Machine-learning estimates, not calculations

Within estimated r2SCAN+rVV10, tetragonal Sr4As2O (001) covered by tetragonal Nb4N5 (001) (remark: this method failed a lab check: work of separation) is found to have a work of separation of 1.49 J/m².
Within estimated r2SCAN+rVV10, tetragonal CoPt (101) covered by tetragonal Hf3Ge2 (110) is found to have a work of separation of 4.01 J/m².
Within estimated r2SCAN+rVV10, P63/mmc MoSe2(0001) on R-3m CuAlO2(01-12) is found to have a work of separation of 0.46 J/m².
orthorhombic RuB2 (100) covered by tetragonal CrO2 (100) was studied in estimated r2SCAN+rVV10, where its work of separation equals 2.63 J/m².
I4/mcm Co2B(110) on Fd-3m HfW2(111) was studied in estimated r2SCAN+rVV10, where its work of separation equals 5.23 J/m².
Within estimated r2SCAN+rVV10, cubic CuCl (110) covered by cubic HoRh (110) (remark: this method failed a lab check: work of separation) is found to have a work of separation of 1.97 J/m².
Within estimated r2SCAN+rVV10, cubic Si (110) covered by tetragonal SnO (001) is found to have a work of separation of 0.92 J/m².
Within estimated r2SCAN+rVV10, RuAl (110) bonded to Pb-ended PbTiO3 (100) (remark: this method failed a lab check: a work of adhesion's change between two substrates) is found to have a work of separation of 1.23 J/m².
hexagonal NbSe2 (0001) covered by tetragonal ZrSiS (001) was studied in estimated r2SCAN+rVV10, where its work of separation equals 0.33 J/m².
cubic TiIr3 (110) covered by rhombohedral PtTe (0001) was studied in estimated r2SCAN+rVV10, where its work of separation equals 2.39 J/m².
tetragonal Bi2OS2 (001) covered by cubic LaRh2 (111) was studied in estimated r2SCAN+rVV10 (remark: this method failed a lab check: work of separation), where its work of separation equals 1.63 J/m².
Within estimated r2SCAN+rVV10, tetragonal Sn (100) covered by orthorhombic Pt2Ge3 (001) is found to have a work of separation of 1.55 J/m².
orthorhombic Ta3N5 (001) covered by cubic LaCd (100) was studied in estimated r2SCAN+rVV10 (remark: this method failed a lab check: work of separation), where its work of separation equals 2.85 J/m².
Fm-3m Al(111) on P63mc BeO(0001)A was studied in estimated r2SCAN+rVV10 (remark: this method failed a lab check: work of separation), where its work of separation equals 2 J/m².
Within estimated r2SCAN+rVV10, P213 PdGa(100) on Pm-3m SrTiO3(100) (remark: this method failed a lab check: work of separation) is found to have a work of separation of 1.01 J/m².
orthorhombic ScAlN2 (010) [wurtzite (10-10)] covered by hexagonal LaCu2 (10-11) was studied in estimated r2SCAN+rVV10 (remark: this method failed a lab check: work of separation), where its work of separation equals 1.8 J/m².